Surrogate-model predictions

Formula  Method  Remark  Result
Pbcn W2C(010) on P6/mmm LaZn5(11-21)  ML-estimated r²SCAN+rVV10  -  work per unit area to separate the interface into two free surfaces 3.62 J/m2
Pnnm CrB4(100) on R32 Ni3S2(10-11)  ML-estimated r²SCAN+rVV10  -  work per unit area to separate the interface into two free surfaces 3.43 J/m2
Nb3B4(001) (Immm) on a CaPdF6(11-20) (R-3) substrate  ML-estimated r²SCAN+rVV10  this method failed a lab check: work of separation  work per unit area to separate the interface into two free surfaces 5.01 J/m2
P4/mmm TiAl(001) on Fm-3m Al(111)  ML-estimated r²SCAN+rVV10  -  work per unit area to separate the interface into two free surfaces 3.94 J/m2
TmTl(100) (Pm-3m) on a GaSb(100) (F-43m) substrate  ML-estimated r²SCAN+rVV10  this method failed a lab check: work of separation  work per unit area to separate the interface into two free surfaces 2.31 J/m2
Zr3Te(110) (I-4) on an YbPd(110) (Pm-3m) substrate  ML-estimated r²SCAN+rVV10  -  work per unit area to separate the interface into two free surfaces 2.79 J/m2
SrMg2Bi2(0001) (P-3m1) on a Mg3Sb2(0001) (P-3m1) substrate  ML-estimated r²SCAN+rVV10  -  work per unit area to separate the interface into two free surfaces 1.37 J/m2
Pnma TiB(210) on Cmce Ba2PdF6(100)  ML-estimated r²SCAN+rVV10  this method failed a lab check: work of separation  work per unit area to separate the interface into two free surfaces 1.95 J/m2
Mg(0001) (P6_3/mmc) on a CsAgO(110) (I4/m) substrate  ML-estimated r²SCAN+rVV10  this method failed a lab check: work of separation  work per unit area to separate the interface into two free surfaces 0.58 J/m2
Tm(10-11) (P6_3/mmc) on a Nb4AlC3(0001) (P6_3/mmc) substrate  ML-estimated r²SCAN+rVV10  -  work per unit area to separate the interface into two free surfaces 3.32 J/m2
P63/mmc Ti3Al(0001) on P-3m1 Sb2Te(0001)  ML-estimated r²SCAN+rVV10  -  work per unit area to separate the interface into two free surfaces 1.7 J/m2
Si(100) (Fd-3m) on a SrBi2Ta2O9(100) (Cmc2_1) substrate  ML-estimated r²SCAN+rVV10  -  work per unit area to separate the interface into two free surfaces 2.62 J/m2
Al(111) on RuO2(110)  ML-estimated r²SCAN+rVV10  this method has passed no lab check, and failed one on pairs that react  reversible work per unit area to separate the interface into two free surfaces 3.48 J/m2
BaAg5(11-21) (P6/mmm) on a ScNi2(111) (Fd-3m) substrate  ML-estimated r²SCAN+rVV10  -  work per unit area to separate the interface into two free surfaces 2.32 J/m2
NdMg2(111) (Fd-3m) on a Tc(0001) (P6_3/mmc) substrate  ML-estimated r²SCAN+rVV10  -  work per unit area to separate the interface into two free surfaces 3.11 J/m2
NdSe(100) (Fm-3m) on an Ac2O3(0001) (P-3m1) substrate  ML-estimated r²SCAN+rVV10  this method failed a lab check: work of separation  work per unit area to separate the interface into two free surfaces 0.95 J/m2